Estimated by a model fitted to DFT

At the surrogate HSE06 level, a nearest-neighbor pair of a Fe atom at an interstitial site and interstitial Fe in alpha-quartz SiO2 in P3221 shows a charge-conserving binding energy for Fe_i(-1) + Fe_i(0) → Fe_i–Fe_i(-1) of 0.65 eV.

At the ML-estimated HSE06 level, a C_i interstitial beside Zn replacing a Zr atom in monoclinic ZrO2 shows a binding energy (positive if they attract) (Zn_Zr(-2) + C_i(0) → Zn_Zr–C_i(-2)) of 1.01 eV.

At the ML-HSE06 level, Fe on Al's site next to La on Al's site in alpha-Al2O3 in R-3c shows a pair binding energy at total charge +2 of 0.39 eV.

At the estimated HSE06 level, the H interstitial with C occupying one O site as its nearest neighbour in rock-salt MgO shows an energy lowering upon pairing, C_O(0) + H_i(+1) → C_O–H_i(+1) of 1.44 eV.

According to ML-estimated HSE06, a complex of tantalum substituting for gallium and a H_i interstitial in zinc-blende GaAs has a reaction energy gain for Ta_Ga(+2) + H_i(+1) → Ta_Ga–H_i(+3) of -0.5 eV.

At the ML-HSE06 level, Br on the O sublattice in the first coordination shell of an extra O atom between lattice sites in monoclinic HfO2 in P21/c shows a binding energy (positive if they attract) (between neutral defects) of 3.28 eV.

According to ML-estimated HSE06, Ba on Cu's site next to Cd on Cu's site in Cu2O in Pn-3m has an energy gain upon Ba_Cu(+1) + Cd_Cu(-1) → Ba_Cu–Cd_Cu(0) of 0.56 eV.

At the ML-predicted HSE06 level, a N_Te substitution beside Mg at a Zn site in ZnTe in F-43m shows a binding energy (positive if they attract) (between neutral defects) of 0.51 eV.

At the ML-predicted HSE06 level, Ni at a site normally held by C immediately neighbouring a single Al atom replacing C in diamond shows a binding energy associated with Al_C(-1) + Ni_C(-1) → Al_C–Ni_C(-2) of -0.59 eV.

According to ML-HSE06, the Mg_Sn-V_Sn complex in tetragonal rutile SnO2 has a complex binding energy, Mg_Sn(-2) + v_Sn(0) → Mg_Sn–v_Sn(-2) of 0.98 eV.

According to ML-predicted HSE06, Al on Ti's site next to Y on Ti's site in anatase TiO2 has a charge-neutral pair binding energy of 0.81 eV.

At the ML-predicted HSE06 level, the nearest-neighbour pair of K at an interstitial site and a single Al atom replacing Zn in wurtzite ZnO shows a Fermi-level-dependent binding energy at the conduction band's bottom of -0.52 eV.